triclinic C17H14CuN3S [P-1] by ML-HSE => estimated band gap 2.42 eV
Mg5FeHgGe2S9 [Pca21] by ML-HSE => estimated band gap 2.34 eV
hexagonal InCu3Te [P6_3mc] by ML-HSE => estimated band gap 0.00 eV
Ba5Na2O9Br2 [P63/mmc] by ML-HSE => estimated band gap 3.46 eV
rhombohedral SrUCl6 [R-3] by ML-HSE => estimated band gap 3.23 eV
orthorhombic Ba2NiN [Cmcm] by ML-HSE => estimated band gap 0.00 eV
orthorhombic RbBaF3 [Pnma] by ML-HSE => estimated band gap 7.95 eV
monoclinic Cs3VTe3Se [C2/c] by ML-HSE => estimated band gap 1.60 eV
trigonal Ba3Ir2O9 [P3_1] by ML-HSE => estimated band gap 2.15 eV
trigonal Ba3CdTi2O8 [P-3m1] by ML-HSE => estimated band gap 5.53 eV
orthorhombic ordered Mg0.25Cd0.75Te [Amm2] by ML-HSE => estimated band gap 1.91 eV
monoclinic Ba9V6Se6IO3F11 [P2_1/c] by ML-HSE => estimated band gap 2.72 eV